{"formula": "monoclinic Ba₆NP", "sg": "C2/m", "xc": "ML-r2SCAN+rVV10", "plasma frequency ωp [eV]": 1.36}
{"formula": "cubic CuGaMnNi", "sg": "F-43m", "xc": "ML-r²SCAN", "plasma frequency ωp [eV]": 7.09}
{"formula": "Hf5Ga2", "sg": "Ibam", "xc": "ML-r²SCAN", "plasma frequency ωp [eV]": 2.77}
{"formula": "hexagonal In₃NiPt₂Y₃", "sg": "P-62m", "xc": "ML-r²SCAN", "plasma frequency ωp [eV]": 3.90}
{"formula": "La5Bi5Te8", "sg": "P21", "xc": "ML-r2SCAN, from the Fermi surface", "mean plasma frequency [eV]": 2.74}
{"formula": "monoclinic Ag₂PdY₈", "sg": "C2/m", "xc": "ML-r²SCAN", "plasma frequency ωp [eV]": 1.79}
{"formula": "Sr2Cu2Zn15", "sg": "R-3m", "xc": "ML-r²SCAN", "plasma frequency ωp [eV]": 4.68}
{"formula": "KReN2", "sg": "Cmce", "xc": "ML-r²SCAN", "unscreened plasma frequency ωp from the r²SCAN functional [eV]": 1.63}
{"formula": "LuHfPd2", "sg": "P4/mmm", "xc": "ML-r²SCAN", "plasma frequency ωp [eV]": 5.67}
{"formula": "orthorhombic Ge₄In₆Ir₃Pt₂Rh₅Sn₂₀", "sg": "Pmmm", "xc": "ML-r²SCAN", "plasma frequency ωp [eV]": 3.05}
{"formula": "tetragonal As₄Ca₂CuPt₃", "sg": "P-4m2", "xc": "ML-r²SCAN", "plasma frequency ωp [eV]": 3.99}
{"formula": "tetragonal Ca₂Ir₃NiSb₄", "sg": "P-4m2", "xc": "ML-r²SCAN", "plasma frequency ωp [eV]": 3.87}